Properties predicted by machine learning for known or invented materials (not calculations)

When DyRbTe2 [R-3m] is calculated with ML-DD-RSH-CAM with spin-orbit coupling (remark: 4f levels left out), the predicted band gap is 2.13 eV.